{"compound": "Be₁₅MgS₁₆", "space_group": "I-42m", "method": "ML-r²SCAN", "predicted band gap [eV]": 3.46}